Calculated results with some random noise added

Formula; Space group; Case; Theory; Remark; Result
monoclinic HfO2; P21/c; C on O's site next to Ta on Hf's site; approximate HSE06; "C_O–Ta_Hf(+7) may not be converged; the host may rearrange around C_O(+6); C_O(+6) may not be converged"; pairing energy for (C_O–Ta_Hf)⁺⁷ formed from C_O⁺⁶ + Ta_Hf⁺¹ (positive means attraction) -2.13 eV
4H-SiC; P63mc; H_i-P_Si associate; approximate HSE06; -; pairing energy for neutral pair from neutral constituents (positive means attraction) 1.88 eV
hexagonal GaN; -; V_N-P_N associate; approximate HSE06; -; (0/+1) thermodynamic transition level above the valence band edge 2.37 eV